| formula | symmetry | system | functional | remark | result |
|---|---|---|---|---|---|
| Ba2ZnSbN | P42/mnm | - | ML-r2SCAN meta-GGA | - | effective mass of holes 0.308 m_0 |
| Ba2YNbO6 | Pn-3 | - | ML-r2SCAN meta-GGA | - | electronic dielectric constant 4.47 |
| HfRhPd2 | P4/mmm | - | ML-r2SCAN meta-GGA | - | predicted band gap E_g 0.00 eV |
| Zn(0001) coating on rock salt-type BaO(001) | - | - | ML-r2SCAN+rVV10 with HSE06 band edges | - | n-type SBH 1.25 eV |
| amorphous Hf56Mo44 oxide | - | - | ML-r2SCAN meta-GGA | a learned potential made the glass | ε(0) 15.3 |
| Sr4Ca3O8Cl2 | I4/mmm, #139 | - | ML-r2SCAN+U | - | effective mass of holes 2.65 m_0 |
| SrGe0.25Sn0.75O3/PbTi0.25Hf0.75O3 interface on a (001) K0.5Ag0.5Ta0.75Sb0.25O3 substrate | - | - | an ML model of a dielectric-dependent hybrid + SOC | this method failed a lab check | valence-band edge of SrSn0.75Ge0.25O3 above that of PbHf0.75Ti0.25O3 -1.44 eV |
| Ni9Ga2As | P4/mmm, #123 | (110) slab | ML-r2SCAN meta-GGA | - | surface energy γ 2.06 J m⁻² |
| AgRhO2 | C2/m, #12 | - | ML-HSE06 hybrid DFT | - | electronic dielectric constant 7.43 |
| Sc8ZnInIr3Pd3 | I4/mmm, #139 | - | ML-r2SCAN meta-GGA | - | formation enthalpy -0.89 eV atom⁻¹ |
| CuC5 | P-3m1, #164 | (10-12) slab | ML-r2SCAN meta-GGA | - | DFT-r2SCAN adsorption energy of atomic hydrogen -0.38 eV |
| Ca2Cu | P-62m | (10-10) surface | ML-r2SCAN meta-GGA | - | surface energy γ 0.58 J m⁻² |
| LaPdMg | P-62m, #189 | La vacancy migration, path: the easiest | ML-r2SCAN on a learned potential's paths | - | migration barrier 0.93 eV |
| amorphous Zn0.41Hf0.36Mg0.23O1.36 | - | - | ML-r2SCAN+rVV10 | a learned potential made the glass | Young's modulus 119 GPa |
| In0.875Ga0.125As0.8125P0.1875/Hg0.625Zn0.375S0.75Te0.25 interface on a (001) InP substrate | - | - | ML-HSE06 + SOC | this method failed a lab check | conduction-band edge of Hg0.625Zn0.375S0.75Te0.25 above that of In0.875Ga0.125As0.8125P0.1875 -0.21 eV |
| Cu2MgGeTe4 | I-42m, #121 | Al_Ge center | ML-r2SCAN+rVV10 with HSE06 band edges | further charges may be stable | (0/-) level relative to the valence band maximum 0.03 eV |
| monolayer ZrS2 on IrTe2 | - | - | ML-r2SCAN+rVV10 | - | unrelaxed work of separation W_sep 0.28 J m⁻² |
| BaGe2PN5 | Pna21 | - | ML-r2SCAN+rVV10 | - | predicted band gap E_g 3.05 eV |
| Zr2TiNi2Pd2Ge4 | Pm, #6 | - | ML-r2SCAN meta-GGA | - | formation enthalpy -0.70 eV atom⁻¹ |
| PtSc3Au2 | Cmmm, #65 | - | ML-r2SCAN meta-GGA | - | Drude plasma frequency 5.25 eV |
| Fr2Zr6AuO4 | Cm, #8 | - | ML-r2SCAN meta-GGA | - | room-temperature resistivity 82 μΩ-cm |
| Zn2(SeO4)(WO3) | P21, #4 | - | ML-r2SCAN meta-GGA | - | electronic dielectric constant 3.40 |
| Bi3Y on amorphous SiO2 | - | - | ML-r2SCAN meta-GGA | a learned potential made the glass | unrelaxed work of separation 0.27 J m⁻² |
| P63/mmc V2AlC(0001) on R-3m Ba3Nb2O8(0001) | - | - | ML-r2SCAN+rVV10 with HSE06 band edges | this method failed a lab check | n-type SBH 0.81 eV |
| Ba2CuMgV2F14 | C2/c, #15 | - | ML-r2SCAN+U | - | formation enthalpy -3.45 eV atom⁻¹ |
| Al0.625Ga0.375P/AlAs0.3125P0.6875 on Al0.375Ga0.625P(001) | - | - | ML-HSE06 + SOC | this method failed a lab check | conduction-band edge of AlAs0.3125P0.6875 above that of Al0.625Ga0.375P -0.21 eV |
| W2Sn | Fddd, #70 | (012) slab | ML-r2SCAN meta-GGA | - | surface energy γ 1.63 J m⁻² |
| La3AlO6 | Ia-3 | (111) surface | ML-r2SCAN meta-GGA | - | ionization potential 4.81 eV |
| FeCu47Ti16 | I4/mmm, #139 | - | ML-r2SCAN meta-GGA | - | shear modulus of elasticity 58 GPa |
| Sr6SnGe2O9 | Pc, #7 | - | ML-r2SCAN meta-GGA | - | optical dielectric constant calculated with r2SCAN 4.27 |
| amorphous tellurium oxynitride (TeO1.085N0.61) | - | - | ML-r2SCAN meta-GGA | a learned potential made the glass | formation energy per atom -1.00 eV atom⁻¹ |
| MgSc2Se4 | Fd-3m, #227 | Se_Sc center | ML-r2SCAN+rVV10 with HSE06 band edges | further charges may be stable | (+/0) level relative to the valence band maximum 0.90 eV |